Machine-learning estimates, not calculations

Compound, Functional, Remark, Ideal work of separation [J/m2]
cubic BP(110) grown on cubic SnF3(110), ML-estimated r2SCAN+rVV10, -, 1.37
NiAl(110) on Ni2B(101) (CuAl2 structure), ML-estimated r2SCAN+rVV10, "this method has passed no lab check, and failed one on pairs that react", 3.98